# A fitted model's guesses

According to ML-r2SCAN+rVV10, amorphous 52SiO2–48TiO2 (mol%) (remark: a learned potential made the glass) has a mass density of 2.83 g/cc.
According to an ML model of a learned potential, amorphous Ge34Ga10S30Te26 has a mass density of 4.41 g/cc.